# Output of a DFT surrogate (not calculations)

| Compound | Symmetry | Theory | Remark | Result |
|---|---|---|---|---|
| amorphous Ag88Zr12 oxide | - | ML-r2SCAN with HSE06's shift | a learned potential made the glass; this method failed a lab check | predicted Eg (Tauc) 2.02 eV |
| Li4ScRh3O8 | R-3m | ML-r²SCAN | - | conduction-band effective mass 1.10 mₑ |